{"formula": "ScZrFeZn", "sg": "F-43m, no. 216", "xc": "ML-r2SCAN meta-GGA", "reflectance (550 nm) [%]": 47.3}
{"formula": "Y2ZnGa2", "sg": "P4/mbm, no. 127", "xc": "ML-r2SCAN meta-GGA", "reflectance (550 nm) [%]": 50.8}
{"formula": "Y3Co2Ni", "sg": "P4/mmm, no. 123", "xc": "ML-r2SCAN meta-GGA", "reflectance (550 nm) [%]": 47.3}
{"formula": "InFe4Pt2Sn", "sg": "P4/mmm, no. 123", "xc": "ML-r2SCAN meta-GGA", "reflectance (550 nm) [%]": 53.2}
{"formula": "Ti10Nb4Ga", "sg": "P-1", "xc": "ML-r2SCAN meta-GGA", "reflectance (550 nm) [%]": 56.2}
{"formula": "CrMoIr2", "sg": "P4/mmm, no. 123", "xc": "ML-r2SCAN meta-GGA", "reflectance (550 nm) [%]": 63.1}
{"formula": "SrScZnIr", "sg": "Cmcm, no. 63", "xc": "ML-r2SCAN meta-GGA", "reflectance (550 nm) [%]": 47.1}
{"formula": "Cu4AlZn2", "sg": "Immm, no. 71", "xc": "ML-r2SCAN meta-GGA", "reflectance (550 nm) [%]": 62.0}
{"formula": "Ce8Pd3Pt2", "sg": "P-3m1, no. 164", "xc": "ML-r2SCAN meta-GGA", "reflectance (550 nm) [%]": 56.3}
{"formula": "Ga2SnBi2SbPd10", "sg": "R-3m, no. 166", "xc": "ML-r2SCAN meta-GGA", "reflectance (550 nm) [%]": 61.6}
{"formula": "Sr4SiSe2", "sg": "C2/m", "xc": "ML-r2SCAN meta-GGA", "reflectance (550 nm) [%]": 28.1}
{"formula": "ZrTaCo4", "sg": "F-43m, no. 216", "xc": "ML-r2SCAN meta-GGA", "reflectance (550 nm) [%]": 59.0}